Crystal & Symmetry & System & Theory & c-axis phonon thermal conductivity kph [W/(m K)] \\
\hline
Ag2Cu4Nb3Cs3Te12 & Pna21 & at 300 K & ML-r²SCAN+rVV10 & 0.39 \\